Approximate values from a learned model for materials that may not exist (not simulated directly).

ML-r²SCAN+rVV10 run on Cu2GeS2Se (No. 36), (100)-oriented surface finished: IP = 5.03 eV